These calculated values have been blurred a little, so none is exact.

Note that the approximate DFT-HSE06 interfacial segregation energy relative to bulk Si0.5Ge0.5 for In incorporated on Ge or Si sites at the boundary between the Si0.5Ge0.5 layer and the underlying Si(111) (2D concentration of 1.95×10¹⁴ atoms per cm²) (remark: the alloy is an ordered stand-in) is about 0.01 eV.
For the interface segregation energy E_seg with respect to bulk Ge for Bi replacing Ge or Si at the interface between Ge and the Si(111) substrate (2D concentration of 1.95×10¹⁴ atoms per cm²), the approximate DFT-r2SCAN value is about -0.2 eV.
At the approximate DFT-r2SCAN level, the interfacial segregation energy relative to bulk In0.5Ga0.5P for Ge_Al, Ge_Ga or Ge_In at the In0.5Al0.5P/In0.5Ga0.5P(001) interface (2D concentration of 1.55×10¹⁴ atoms per cm²) is 0.07 eV.
Turning to substitutional Cd on the Al or Ga site at the AlN/GaN(0001) heterointerface (2D concentration of 2.85×10¹⁴ atoms per cm²), the approximate DFT-r2SCAN interfacial segregation energy relative to bulk GaN amounts to -0.06 eV.
For reference, the approximate DFT-r2SCAN interfacial segregation energy relative to bulk In0.25Ga0.75As for phosphorus substituted for arsenic at the interface of In0.25Ga0.75As grown on GaAs(001) (2D concentration of 0.78×10¹⁴ atoms per cm²) is 0.0 eV.
In the approximate DFT-r2SCAN description of Sn in place of Ge or Si at the interface of Si0.75Ge0.25 on Si(001) (0.42×10¹⁴ per cm²) (remark: the alloy is an ordered stand-in), the interfacial segregation energy relative to bulk Si0.75Ge0.25 is -0.04 eV.
This section concerns substitutional O on the As or P site at the In0.5Ga0.5As/InP(001) heterointerface (2D concentration of 1.43×10¹⁴ atoms per cm²), whose interfacial segregation energy relative to bulk In0.5Ga0.5As in approximate DFT-r2SCAN is -0.2 eV.
In the case of Mg incorporated on Ge or Si sites at the boundary between the Si0.5Ge0.5 layer and the underlying Si(001) (2D concentration of 1.69×10¹⁴ atoms per cm²) (remark: the alloy is an ordered stand-in), the interfacial segregation energy relative to bulk Si0.5Ge0.5 from approximate DFT-r2SCAN is about 0.07 eV.
The interfacial segregation energy relative to bulk In0.25Ga0.75As for the hydrogen interstitial at the interface between In0.25Ga0.75As and the GaAs(001) substrate (2D concentration of 1.56×10¹⁴ atoms per cm²), according to approximate DFT-r2SCAN, is about 0.05 eV.
Approximate DFT-r2SCAN puts the interface segregation energy E_seg with respect to bulk Ge for B in place of Ge or Si at the interface of Ge on Si(110) (1.59×10¹⁴ per cm²) at 0.15 eV.
For the interface segregation energy E_seg with respect to bulk Ge for P replacing Ge or Si at the interface between Ge and the Si(001) substrate (2D concentration of 0.84×10¹⁴ atoms per cm²), the approximate DFT-r2SCAN value is -0.27 eV.
The predicted interfacial segregation energy relative to bulk GaAs for phosphorus substituted for arsenic at the interface of In0.25Ga0.75As grown on GaAs(001) (2D concentration of 1.56×10¹⁴ atoms per cm²), using approximate DFT-HSE06, is about -0.06 eV.
